Machine-learning estimates, not calculations

Crystal  Space group  System  Method  Migration barrier [eV]
wurtzite BeO  No. 186  Pd_i migration, q=+2  ML-estimated r2SCAN  1.34